F5Zn3 (I4/mcm), (001) surface | ML-BEEF-vdW, on RPBE's structures | ΔE_ads of O* (DFT, BEEF-vdW): 2.24 eV
Ta6Cr3Co3Ge2 (Imm2), (101) surface | ML-DFT (r2SCAN) | Ead of H using r²SCAN: -1.16 eV